Surrogate-model predictions

Within surrogate DFT-HSE06, vanadium diffusing interstitially in anatase titanium dioxide (q = +2) is found to have a migration barrier of 1.27 eV.